Machine-learning estimates, not calculations

| Compound | Theory | Remark | Work of separation [J/m²] |
|---|---|---|---|
| ZnTe(110) [F-43m]/RbDyO2(10-14) [R-3m] stack | estimated r2SCAN+rVV10 | - | 0.5 |
| Pnma Pt3Ge2(101) on P63/m Si3N4(10-10) | estimated r2SCAN+rVV10 | this method failed a lab check: work of separation | 1.7 |
| Cu(110) [Fm-3m]/SnS(100) [Pnma] stack | estimated r2SCAN+rVV10 | this method failed a lab check: work of separation | 1.2 |
| Y(0001)/B-terminated ZrB2(0001) (aluminium diboride structure) | estimated r2SCAN+rVV10 | this method has passed no lab check, and failed one on pairs that react | 5.3 |
| NiAl(111) [Pm-3m]/CdUO4(010) [Cmmm] stack | estimated r2SCAN+rVV10 | this method failed a lab check: work of separation | 2 |
| YPtSb(110) [F-43m]/AlInAs2(100) [P-4m2] [zincblende (110)] stack | estimated r2SCAN+rVV10 | - | 1.3 |
| Li2AgSb(110) [F-43m]/Cu2GeSe3(010) [Cc] stack | estimated r2SCAN+rVV10 | - | 1 |
| SnO2(101) [P42/mnm]/MgTe(10-10) [P63mc] stack | estimated r2SCAN+rVV10 | - | 1 |
| FeSn(0001) [P6/mmm]/BeO(10-10) [P63mc] stack | estimated r2SCAN+rVV10 | this method failed a lab check: work of separation | 1.2 |
| Al(001)/NbO(110) (niobium monoxide structure) | estimated r2SCAN+rVV10 | this method has passed no lab check, and failed one on pairs that react | 2.8 |
| Fm-3m Co2MnSi(110) on Im-3m Ta(100) | estimated r2SCAN+rVV10 | - | 4.2 |
| Fm-3m Rb2Se(110) on Pnma LaInO3(100) | estimated r2SCAN+rVV10 | - | 0.9 |
| NdB6(111) [Pm-3m]/TiAl(001) [P4/mmm] stack | estimated r2SCAN+rVV10 | - | 3.4 |
| Cmcm BaPd(010) on Fm-3m NbC(100) | estimated r2SCAN+rVV10 | - | 1 |
| CuTe(001) [Pmmn]/Nb(100) [Im-3m] stack | estimated r2SCAN+rVV10 | - | 2.4 |
| MoSe2(0001) [P63/mmc]/Sb2Te3(0001) [R-3m] stack | estimated r2SCAN+rVV10 | - | 0.3 |
| InP(110) [F-43m]/Rb2SnCl6(110) [Fm-3m] stack | estimated r2SCAN+rVV10 | - | 0.3 |
| Mg(0001) [P63/mmc]/MnSb(10-11) [P63/mmc] stack | estimated r2SCAN+rVV10 | - | 1.6 |
| Ca2Si(100) [Pnma]/SrCaSn(001) [Pnma] stack | estimated r2SCAN+rVV10 | - | 1 |
| KF(100) [Fm-3m]/Cs2PtCl6(111) [Fm-3m] stack | estimated r2SCAN+rVV10 | - | 0.2 |
| Au(110) [Fm-3m]/KNO3(11-20) [R3m] stack | estimated r2SCAN+rVV10 | this method failed a lab check: work of separation | 0.5 |
| W2B(211) [I4/mcm]/BaNb4O6(100) [P4/mmm] stack | estimated r2SCAN+rVV10 | - | 3.7 |
| PdCoO2(0001) [R-3m]/Cu2GeTe3(010) [Imm2] stack | estimated r2SCAN+rVV10 | - | 2.5 |
| Sr2Sn(001) [Pnma]/KCl(100) [Fm-3m] stack | estimated r2SCAN+rVV10 | - | 0.3 |
| Ta2Ni(110) [I4/mcm]/Co2B(110) [I4/mcm] stack | estimated r2SCAN+rVV10 | - | 5.4 |
| ZrO2(110) [Pca21]/LiTa3O8(110) [C2/c] stack | estimated r2SCAN+rVV10 | - | 2.3 |
| Ca3WO6(10-1) [P21/c]/InGaAs2(100) [P-4m2] [zincblende (110)] stack | estimated r2SCAN+rVV10 | - | 1.2 |
| Os(0001) [P63/mmc]/Ag2SO4(111) [Fddd] stack | estimated r2SCAN+rVV10 | this method failed a lab check: work of separation | 1.5 |
| BaS3(100) [P-421m]/Hf2N2S(0001) [P-3m1] stack | estimated r2SCAN+rVV10 | - | 0.6 |
| SrPd2(100) [Fd-3m]/Nb2GaC(0001) [P63/mmc] stack | estimated r2SCAN+rVV10 | - | 3.5 |
| RuAl(110) on Zr-ended SrZrO3(101) (orthorhombic perovskite structure) | estimated r2SCAN+rVV10 | this method failed a lab check: a work of adhesion's change between two substrates | 1.5 |
| NdCd(111) [Pm-3m]/MoO2(010) [P21/c] stack | estimated r2SCAN+rVV10 | - | 3.3 |